Estimated by a model fitted to DFT

sapphire (alumina), defect pair of P incorporated on the Al sublattice and the K interstitial (P_Al–K_i) / ML-hybrid DFT (HSE06) / binding energy Eb (isolated defects minus complex) for P_Al²⁻ + K_i¹⁺ ⇌ (P_Al-K_i)¹⁻ 1.74 eV
silicon carbide (No. 186), vacancy-assisted diffusion of substitutional Cr on C sites, 4H, charge state 0 / ML-estimated hybrid DFT (HSE06) / migration barrier 5.12 eV
HfO2 (P21/c), Ti migration by the interstitial mechanism, monoclinic, charge +3 / surrogate DFT (r2SCAN) / migration barrier 2.64 eV
α-gallium nitride, defect pair of O incorporated on the N sublattice and a Ga self-interstitial (O_N–Ga_i) / ML-hybrid DFT (HSE06) (remark: shallow levels aren't counted) / E_CBM - E(1+/0) 0.42 eV